| compound | space group | functional | E_vac − E_VBM [eV] |
|---|---|---|---|
| (110)-oriented monoclinic TiLaSrN₃ surface | C2/c, monoclinic | ML-DFT (r2SCAN) | 2.77 |